Surrogate-model predictions

Calculations on Pnma Ni2Si(101) on Pnma Cs2S(001) with ML-r²SCAN+rVV10 (remark: this method failed a lab check: work of separation) yield an ideal work of separation (W<sub>sep</sub>) of 0.93 J/m².
Calculations on the cubic Ta<sub>3</sub>Al<sub>2</sub>C(100)/cubic Nb<sub>3</sub>Pt(100) interface with ML-r²SCAN+rVV10 yield an ideal work of separation (W<sub>sep</sub>) of 4.75 J/m².
Calculations on the γ′-Cu<sub>3</sub>Al(100)/monoclinic Nb<sub>2</sub>Se(100) interface with ML-r²SCAN+rVV10 yield an ideal work of separation (W<sub>sep</sub>) of 2.14 J/m².
With ML-r²SCAN+rVV10, we obtain for the bcc Li(111)/hexagonal LaGa<sub>2</sub>(10-12) interface an ideal work of separation (W<sub>sep</sub>) of 1.82 J/m².
Calculations on the cubic CoAl<sub>2</sub>O<sub>4</sub>(100)/orthorhombic PbZrO<sub>3</sub>(001) interface with ML-r²SCAN+rVV10 yield an ideal work of separation (W<sub>sep</sub>) of 2.21 J/m².
Calculations on the pyrite-type RuTe<sub>2</sub>(100)/tetragonal LaOCl(001) interface with ML-r²SCAN+rVV10 yield an ideal work of separation (W<sub>sep</sub>) of 0.23 J/m².
Calculations on the hcp Lu(0001)/cubic TiN(100) interface with ML-r²SCAN+rVV10 yield an ideal work of separation (W<sub>sep</sub>) of 2.55 J/m².
With ML-r²SCAN+rVV10, we obtain for I4/mcm V5Si3(100) on Im-3m Mo(110) an ideal work of separation (W<sub>sep</sub>) of 4.78 J/m².
Calculations on the hexagonal NbSe<sub>2</sub>(0001)/rhombohedral KYS<sub>2</sub>(10-14) interface with ML-r²SCAN+rVV10 (remark: this method failed a lab check: work of separation) yield an ideal work of separation (W<sub>sep</sub>) of 0.41 J/m².
With ML-r²SCAN+rVV10, we obtain for Pm-3m MgAu(100) on Cmcm ZrSi2(021) an ideal work of separation (W<sub>sep</sub>) of 2.16 J/m².
Calculations on P63/mmc Nb2GaC(0001) on Fd-3m YRh2(110) with ML-r²SCAN+rVV10 yield an ideal work of separation (W<sub>sep</sub>) of 4.84 J/m².
Calculations on the orthorhombic Y<sub>3</sub>Ge<sub>5</sub>(001)/tetragonal TaP(001) interface with ML-r²SCAN+rVV10 yield an ideal work of separation (W<sub>sep</sub>) of 3.56 J/m².
Calculations on Re(0001)/NaTaO<sub>3</sub>(010) with ML-r²SCAN+rVV10 (remark: this method failed a lab check: a work of adhesion's change between two substrates) yield a separation work of 0.73 J/m².
Calculations on Cmcm Ta3N5(110) on I-4 Cu2ZnSnS4(100) with ML-r²SCAN+rVV10 yield an ideal work of separation (W<sub>sep</sub>) of 0.86 J/m².
With ML-r²SCAN+rVV10, we obtain for P4/nmm BaHI(001) on Fm-3m PbSe(100) an ideal work of separation (W<sub>sep</sub>) of 0.21 J/m².
Calculations on the cubic FeCo(110)/fluorite-type PrH<sub>2</sub>(111) interface with ML-r²SCAN+rVV10 yield an ideal work of separation (W<sub>sep</sub>) of 2.68 J/m².